W(110)–Sr2TiO4(001) (K2NiF4 type) interface by ML-r2SCAN+rVV10 with HSE06 band edges => electron barrier -0.2 eV
WFeSi in Pnma, (102) surface by ML-r2SCAN meta-GGA => work function 4.6 eV
tetragonal BaGe2P2 in P42mc, no. 105, O-for-P substitution (O_P) by ML-r2SCAN with HSE06 band edges (remark: further charges may be stable) => transition level above valence band (0/-1) 0.8 eV
monoclinic Ca7NbTi4O17F in Pc, no. 7, O antisite on the F site (O_F) by ML-HSE06 hybrid DFT (remark: further charges may be stable) => transition level above valence band (0/-1) 1.0 eV
BaRh2GeO6 in R3, at 300 K by ML-r2SCAN+U => isotopically pure lattice thermal conductivity 8 W/(m K)
tetragonal HgAl2O4 in I-4, no. 82 by ML-r2SCAN meta-GGA => static dielectric constant 10
triclinic RbHfF5 in P-1, no. 2 by ML-r2SCAN meta-GGA => hole mass 20 m_e
cubic Y2Pb2O7 in Fd-3m, no. 227, (331) face by ML-r2SCAN meta-GGA => surface energy 1.2 J/m²